In place of calculations or measurements, all entries below give a machine-learned model's estimate of what the named method would yield. Some random noise has been added.

As for Hf5Ge3 on Si(100) with the carbon-on-Si substitution at the interface (remark: an idealized interface), the bulk-to-interface transfer energy (dopant energy at the best interface site minus that in the semiconductor) with estimated r²SCAN comes out at -0.7 eV.
With estimated HSE, the pairing energy (positive if bound) for neutral pair from neutral constituents for a C-on-As substitution paired with a Fe-on-B substitution in zinc blende boron arsenide is 1.39 eV.
In estimated HSE, the binding energy of the complex (neutral defects, isolated defects minus complex) associated with a complex of an aluminum interstitial defect and a gold interstitial defect in hafnium silicate (I4_1/amd, tetragonal) is 2.85 eV.
The value we adopt for the estimated r²SCAN segregation energy per atom (most stable interface position minus a position inside the semiconductor) of the BaSi/Ge(111) interface with interstitial gold (remark: an idealized interface) is -3.1 eV.
The estimated HSE Eb (neutral defects, isolated defects minus complex) for a vacancy of Si next to Ag on Si's site in diamond cubic Si (Fd-3m) is about 2.1 eV.
For reference, the estimated r²SCAN interfacial segregation energy for the Ag_i defect at an interface site in the ZrGe/SiGe(100) stack (remark: an idealized interface) is -1.8 eV.
Result for nitrogen substituting for tellurium next to a tellurium vacancy in zincblende zinc telluride, estimated HSE level, E_bind (neutral pair from neutral constituents, positive = bound): about 2.1 eV.
In estimated HSE, the interstitial binding energy (relative to the existing neutral cluster and a distant neutral interstitial, positive if bound) associated with Si containing an interstitial copper atom attached to a complex of one vacancy and three N on adjoining lattice sites is 2.2 eV.
The table lists the estimated HSE binding energy Eb (neutral pair from neutral constituents, > 0 is attractive) for La on Si's site next to Li on Si's site in zinc-blende SiGe (F-43m, an ordered alloy) as 1.87 eV.
When the dopant-decorated vacancy S3SeV in diamond cubic Si (Fd-3m) (remark: all defects neutral) is treated with estimated HSE, the total binding energy is 11.20 eV.
In estimated r²SCAN, the segregation energy (minimum dopant energy over interface sites minus its energy within the semiconductor) associated with one vanadium atom in an interstitial position at the ZrSi2 (C49)/SiGe(110) interface (remark: an idealized interface) is -2.15 eV.
Estimated r²SCAN | the Zr_i defect at the interface of Si(100) with an overlayer of ZrGe (FeB type) (remark: an idealized interface) | best-site segregation energy (interface minus semiconductor interior) | -3.47 eV
Evaluating the interstitial-to-cluster binding energy for a single PV defect in diamond-cubic germanium (Fd3̄m) with one copper atom in an interstitial position attached (remark: all defects neutral) with estimated HSE gives about 3.38 eV.
